# Output of a DFT surrogate for real and hypothetical materials (not simulated directly)

We ran ML-r²SCAN on LaGaSeO6 (P-31c) (at T = 300 K) and found that its κ_L (isotopically pure) is 6.7 W m-1 K-1.
When MoTcS4 (Pmma) (temperature: 300) is calculated with ML-r²SCAN+rVV10, the average LTC at 300 K excluding isotope scattering, from r2SCAN Boltzmann transport calculations is 56 W m-1 K-1.
We ran ML-r²SCAN on CaZnPF (P4/nmm) (at T = 300 K) and found that its κ_L (isotopically pure) is 5.2 W m-1 K-1.
We ran ML-r²SCAN+rVV10 on Tl2Zr2SnSe6 (C2/m) (at T = 300 K) and found that its κ_L (isotopically pure) is 0.73 W m-1 K-1.
We ran ML-r²SCAN on GeMgO2 (R-3m) (temperature: 300) and found that its average LTC at 300 K excluding isotope scattering, from r2SCAN Boltzmann transport calculations is 10.0 W m-1 K-1.
We ran ML-r²SCAN on Pr2Eu3Ta2Nb3O20 (P1) (at T = 300 K) and found that its κ_L (isotopically pure) is 2.34 W m-1 K-1.
When Cu2ThO4 (P42/nnm) (at 300 K) is calculated with ML-r²SCAN, the κ_L (isotopically pure) is 10.7 W m-1 K-1.
When BeZnGe2As4 (I-4) (at T = 300 K) is calculated with ML-r²SCAN+rVV10, the κ_L (isotopically pure) is 30.0 W m-1 K-1.
When Be2SbN3 (Cmc2_1) (at T = 300 K) is calculated with ML-r²SCAN, the κ_L (isotopically pure) is 35 W m-1 K-1.
We ran ML-r²SCAN+rVV10 on SrMg2Sb2 (P-3m1) (at T = 300 K) and found that its κ_L (isotopically pure) is 7.6 W m-1 K-1.
We ran ML-r²SCAN+rVV10 on Lu2SeS2 (C2/c) (at 300 K) and found that its κ_L (isotopically pure) is 4.6 W m-1 K-1.
We ran ML-r²SCAN on NaInS2 (R-3m) (at T = 300 K) and found that its κ_L (isotopically pure) is 3.05 W m-1 K-1.
When NaLiSnS2 (Cmc2_1) is calculated with ML-r²SCAN, the average LTC at 300 K excluding isotope scattering, from r2SCAN Boltzmann transport calculations is 1.45 W m-1 K-1.
When Sr4LaGdGa2Se10 (P2_12_12_1) (at T = 300 K) is calculated with ML-r²SCAN+rVV10, the κ_L (isotopically pure) is 0.76 W m-1 K-1.
When Mg2WO5 (C2/c) (at 300 K) is calculated with ML-r²SCAN, the κ_L (isotopically pure) is 4.7 W m-1 K-1.
When CsYTe2 (R-3m) (at 300 K) is calculated with ML-r²SCAN+rVV10, the κ_L (isotopically pure) is 2.47 W m-1 K-1.